Rough figures, taken from calculations and perturbed at random.

Evaluating the Qd for the Ge–vacancy pair moving on the Al sublattice in fcc Al with approximate r2SCAN meta-GGA gives about 1.7 eV.
Within the approximate r2SCAN meta-GGA approximation, the ΔE_seg (In0.25Ga0.75N bulk → interface) for Se in place of N at the interface of In0.25Ga0.75N on GaN(0001) (2.85×10¹⁴ per cm²) takes the value -0.2 eV.
When a nearest-neighbor Hf_Al–V_Al pair in wurtzite AlN (remark: v_Al can rearrange into a lower defect) is treated with approximate HSE06 hybrid DFT, the binding energy for neutral defects (isolated defects minus complex) is 3.91 eV.
Approximate r2SCAN meta-GGA | an interstitial Li atom at the Si0.5Ge0.5-on-Si(111) interface (1.95×10¹⁴ per cm²) (remark: the alloy is an ordered stand-in) | dopant segregation energy (interface minus Si bulk) | about 0.02 eV
Going by approximate HSE06 with spin–orbit coupling, the Ev(InAs0.75P0.25) - Ev(In0.8125Ga0.1875As) for InAs0.75P0.25/In0.8125Ga0.1875As on InAs0.5P0.5(001) should be 0.01 eV.
When a nearest-neighbor Zr_Si–K_i pair in α-quartz SiO2 (remark: the host may rearrange around Zr_Si–K_i(-1); Zr_Si–K_i(-1) may not be converged) is treated with approximate PBE0, the trap level Et − Ev (+1/−1) is about 6.9 eV.
For a system consisting of the Cu Σ5(210) grain boundary with O at interstitial site 1, the approximate r2SCAN (VASP, on a learned potential's structure, cutoff ev: 450, mesh ang: 32) mean segregation energy ΔE_seg per point defect is -0.85 eV.
For a nearest-neighbor Si_Al–Si_Al pair in alpha-Al2O3 (R-3c), approximate HSE06 hybrid DFT gives the trap level Et − Ev (+2/−2) as about 6.44 eV.
We consider I4/mcm CuAl2(110) on Fm-3m HfO2(111) (remark: this method failed a lab check: work of separation), for which the approximate r2SCAN+rVV10 W_sep is 0.54 J/m^2.
The ΔΦBn for the Sb-doped a-Ti0.50Si0.50/Si contact (sample 11, dopant on Si site 1 in plane 4, with 4 Si neighbors), according to approximate HSE06 with spin–orbit coupling, is -0.44 eV.
Result for Sn on Hf's site next to Y on Hf's site in monoclinic HfO2 (P21/c), approximate r2SCAN meta-GGA level, lowest total energy found for defects 4.54 Å apart minus that of the nearest pair in the -1 charge state: about 0.4 eV.
